Surrogate-model predictions for known or invented materials.

Q: What does ML-r2SCAN+rVV10 give for amorphous Sn87Zn13 oxide (remark: a learned potential made the glass)?
A: The formation energy is -1.72 eV/atom.

Task: estimate the ML-r2SCAN+rVV10 result for amorphous Ge60Si40 oxide (remark: a learned potential made the glass).
Answer: formation energy -2.22 eV/atom

Q: What does ML-r2SCAN+rVV10 give for a-Al0.76La0.15Si0.09O0.725N0.547 (remark: a learned potential made the glass)?
A: The formation energy is -2.42 eV/atom.

Q: What does ML-r2SCAN+rVV10 give for amorphous Mo83Ba17 oxide (remark: a learned potential made the glass)?
A: The formation energy is -2.45 eV/atom.

Q: What does ML-r²SCAN give for Nb77Zr23 metallic glass (remark: a learned potential made the glass)?
A: The formation energy is 0.16 eV/atom.

Q: What does ML-r²SCAN give for Ga59W21B15C5 metallic glass (remark: a learned potential made the glass)?
A: The formation energy is 0.20 eV/atom.

Task: estimate the ML-r2SCAN+rVV10 result for a-Ge32As20Te48 (remark: a learned potential made the glass).
Answer: formation energy 0.08 eV/atom

Q: What does ML-r2SCAN+rVV10 give for amorphous Ti58Ge21Si11Fe10 oxide (remark: a learned potential made the glass)?
A: The formation energy is -2.81 eV/atom.

Task: estimate the ML-r2SCAN+rVV10 result for amorphous Ge25Si16Se49Te10 (remark: a learned potential made the glass).
Answer: formation energy -0.21 eV/atom

Q: What does ML-r2SCAN+rVV10 give for a-Ge44Sb7Te49 (remark: a learned potential made the glass)?
A: The formation energy is 0.08 eV/atom.

Task: estimate the ML-r2SCAN+rVV10 result for amorphous B57Ti17P18Zr8 oxide (remark: a learned potential made the glass).
Answer: formation energy -2.72 eV/atom

Task: estimate the ML-r2SCAN+rVV10 result for amorphous 33.9Nb2O5–31.4Bi2O3–34.7GeO2 (mol%) (remark: a learned potential made the glass).
Answer: formation energy -2.15 eV/atom

Q: What does ML-r2SCAN+rVV10 give for a-Si0.97Mg0.03O1.609N0.24 (remark: a learned potential made the glass)?
A: The formation energy is -2.66 eV/atom.

Task: estimate the ML-r2SCAN+rVV10 result for amorphous H22Si46N12C20 at 2.212 g/cm³ (remark: a learned potential made the glass).
Answer: formation energy -0.07 eV/atom

Task: estimate the ML-r2SCAN+rVV10 result for amorphous 66.7HfO2–20.3ZrO2–6.8La2O3–6.2Al2O3 (mol%) (remark: a learned potential made the glass).
Answer: formation energy -3.69 eV/atom

Task: estimate the ML-r2SCAN+rVV10 result for a-Si37In7Te56 (remark: a learned potential made the glass).
Answer: formation energy -0.01 eV/atom

Task: estimate the ML-r2SCAN+rVV10 result for amorphous 50.9TiO2–18.3Al2O3–30.8ZrO2 (mol%) (remark: a learned potential made the glass).
Answer: formation energy -3.38 eV/atom

Task: estimate the ML-r2SCAN+rVV10 result for a-Ti0.63Hf0.37O1.505N0.33 (remark: a learned potential made the glass).
Answer: formation energy -3.12 eV/atom

Q: What does ML-r2SCAN+rVV10 give for amorphous 43.2La2O3–40HfO2–16.8Al2O3 (mol%) (remark: a learned potential made the glass)?
A: The formation energy is -3.65 eV/atom.

Q: What does ML-r2SCAN+rVV10 give for amorphous 46.2HfO2–19.2La2O3–17.7Sc2O3–16.9Nb2O5 (mol%) (remark: a learned potential made the glass)?
A: The formation energy is -3.58 eV/atom.

Q: What does ML-r2SCAN+rVV10 give for amorphous 43.6ZnO–25.5SnO2–24.5MgO–6.4In2O3 (mol%) (remark: a learned potential made the glass)?
A: The formation energy is -1.92 eV/atom.

Task: estimate the ML-r2SCAN+rVV10 result for amorphous 55SiO2–45CaO (mol%) (remark: a learned potential made the glass).
Answer: formation energy -3.20 eV/atom

Task: estimate the ML-r2SCAN+rVV10 result for a-Si42Ge15Se43 (remark: a learned potential made the glass).
Answer: formation energy -0.14 eV/atom

Q: What does ML-r2SCAN+rVV10 give for amorphous Al54Y28Si18 oxide (remark: a learned potential made the glass)?
A: The formation energy is -3.37 eV/atom.

Task: estimate the ML-r2SCAN+rVV10 result for a-Sb28Zn13Te59 (remark: a learned potential made the glass).
Answer: formation energy -0.08 eV/atom

Q: What does ML-r2SCAN+rVV10 give for a-Al0.64W0.36O1.484N0.371 (remark: a learned potential made the glass)?
A: The formation energy is -2.43 eV/atom.

Task: estimate the ML-r2SCAN+rVV10 result for amorphous 58.2PbO–23.3TiO2–12.7WO3–5.8Ta2O5 (mol%) (remark: a learned potential made the glass).
Answer: formation energy -2.25 eV/atom

Q: What does ML-r2SCAN+rVV10 give for amorphous 56.2Bi2O3–28.1SiO2–9.4WO3–6.2HfO2 (mol%) (remark: a learned potential made the glass)?
A: The formation energy is -1.85 eV/atom.

Q: What does ML-r²SCAN give for Fe67B15Ga18 metallic glass (remark: a learned potential made the glass)?
A: The formation energy is 0.02 eV/atom.

Q: What does ML-r2SCAN+rVV10 give for amorphous Hf94Ir6 at 2.432 g/cm³ (remark: a learned potential made the glass)?
A: The formation energy is 0.11 eV/atom.

Q: What does ML-r2SCAN+rVV10 give for amorphous Al46La36Y18 oxynitride with 50% N (remark: a learned potential made the glass)?
A: The formation energy is -2.46 eV/atom.

Q: What does ML-r2SCAN+rVV10 give for a-La19Sb21Ca28Se32 (remark: a learned potential made the glass)?
A: The formation energy is -1.37 eV/atom.